At the ML-r2SCAN level, Sc2Ba3P4 in I41/acd shows a characteristic Debye temperature Θ of 243 K. At the ML-r²SCAN+rVV10 level, Bi2Pb2CaYb in P4mm shows a characteristic Debye temperature Θ of 148 K. At the ML-r²SCAN+rVV10 level, NbTa2O6 in Cm shows a characteristic Debye temperature Θ of 471 K. At the ML-r²SCAN+U level, strontium magnesium tungstate (Sr2MgWO6) in C2/m shows a characteristic Debye temperature Θ of 471 K. At the ML-r2SCAN level, AgMg2B3 in R-3m shows a characteristic Debye temperature Θ of 621 K. According to ML-r²SCAN+U, PdMgO2 in R-3m has a characteristic Debye temperature Θ of 515 K. According to ML-r2SCAN, Ca9Be4Sn2P12Au6 in I4mm has a characteristic Debye temperature Θ of 320 K. At the ML-r2SCAN level, Hf8Lu5Ca2C11N4 in P-4m2 shows a characteristic Debye temperature Θ of 486 K. According to ML-r2SCAN, Rh4SrSb2 in P42/mnm has a characteristic Debye temperature Θ of 311 K. According to ML-r2SCAN, Ir4RhSc5 in P4/mmm has a characteristic Debye temperature Θ of 345 K. According to ML-r2SCAN, Pd2In3Ca in P6/mmm has a characteristic Debye temperature Θ of 245 K. According to ML-r2SCAN, Zn3Pt4Ca2Si in P-4m2 has a characteristic Debye temperature Θ of 214 K. At the ML-r2SCAN level, InFe3Ta2 in R-3m shows a characteristic Debye temperature Θ of 359 K. According to ML-r2SCAN, TaSr2N3 in C2/c has a characteristic Debye temperature Θ of 326 K. At the ML-r2SCAN level, SmIrN2 in Amm2 shows a characteristic Debye temperature Θ of 393 K. According to ML-r2SCAN, TaNbGeMo in P-6 has a characteristic Debye temperature Θ of 391 K. According to ML-r2SCAN, Al2MnW3 in R-3m has a characteristic Debye temperature Θ of 414 K. According to ML-r2SCAN, Ca2Si7O16 in P-4b2 has a characteristic Debye temperature Θ of 597 K. According to ML-r2SCAN, Al5ZnCo4 in P4/mmm has a characteristic Debye temperature Θ of 583 K. At the ML-r2SCAN level, InPd2Ce2 in R3m shows a characteristic Debye temperature Θ of 200 K. At the ML-r2SCAN level, Co21V2Ge6 in Fm-3m shows a characteristic Debye temperature Θ of 446 K. According to ML-r2SCAN, Ti4C2SSb in P-6m2 has a characteristic Debye temperature Θ of 570 K. According to ML-r2SCAN, Sc2Al4InSn in R-3m has a characteristic Debye temperature Θ of 394 K. At the ML-r2SCAN level, Al5Mg5Y8Si4Ge4 in P2 shows a characteristic Debye temperature Θ of 439 K.